Surrogate-model predictions

K(100) on HfSi(210) | ML-predicted r2SCAN+rVV10 | work of separation: 0.7 J/m²
Ba₃P₄(100) on SnS₂(0001) | ML-predicted r2SCAN+rVV10 | work of separation: 0.6 J/m²
Ag(100) on LaPb₃(110) | ML-predicted r2SCAN+rVV10 | work of separation: 1.4 J/m²
Pnma MoGe2(101) on Fm-3m KI(100) | ML-predicted r2SCAN+rVV10 (remark: this method failed a lab check: work of separation) | work of separation: 0.6 J/m²
TiAl(101) on MgAl₂C₂(0001) | ML-predicted r2SCAN+rVV10 (remark: this method failed a lab check: work of separation) | work of separation: 2.1 J/m²
Mo₂B(001) on HoTl(100) | ML-predicted r2SCAN+rVV10 | work of separation: 4.1 J/m²
Fd-3m ScNi2(110) on Pm-3m LaPb3(100) | ML-predicted r2SCAN+rVV10 | work of separation: 2.7 J/m²
Zn(0001) on TiSi2(111) (C54 structure) | ML-predicted r2SCAN+rVV10 (remark: this method has passed no lab check, and failed one on pairs that react) | work of separation: 1.4 J/m²
ZrPtGe(100) on Cu₂CdSiS₄(010) | ML-predicted r2SCAN+rVV10 (remark: this method failed a lab check: work of separation) | work of separation: 1.8 J/m²
P6/mmm LaGa2(10-11) on Fm-3m K2O(111) | ML-predicted r2SCAN+rVV10 (remark: this method failed a lab check: work of separation) | work of separation: 0.9 J/m²
TiN(100) on MoSi₂(101) | ML-predicted r2SCAN+rVV10 | work of separation: 1.7 J/m²
BaCu₂Se₂(001) on GaF₃(0001) | ML-predicted r2SCAN+rVV10 | work of separation: 1.2 J/m²